1. YPtCuRh (space group I-4m2): ML-r2SCAN imaginary part of the interband dielectric function at 0.5 eV 26.0
2. triclinic CoSn₂Si₂ (space group P1, #1): ML-r2SCAN imaginary part of the interband dielectric function at 0.5 eV 25.9
3. tetragonal Nb₂Sn₃Bi₄Sb (space group P4₂/mcm, #132): ML-r2SCAN+rVV10 imaginary part of the interband dielectric function at 0.5 eV 58
4. tetragonal Ba₂Pt₄SnAl₃ (space group P4̄m2, #115): ML-r2SCAN imaginary part of the interband dielectric function at 0.5 eV 70
5. trigonal Si₂RhSe₆ (space group P3̄1m, #162): ML-r2SCAN+rVV10 imaginary part of the interband dielectric function at 0.5 eV 18.8
6. orthorhombic CaSn₂Cu₄Ga₄ (space group Immm, #71): ML-r2SCAN imaginary part of the interband dielectric function at 0.5 eV 104
7. tetragonal Ca₄MgSc₁₂Ga₂₀Pd₃ (space group P4/mmm, #123): ML-r2SCAN imaginary part of the interband dielectric function at 0.5 eV 56
8. Sc6RhAu5 (space group Cmmm): ML-r2SCAN imaginary part of the interband dielectric function at 0.5 eV 73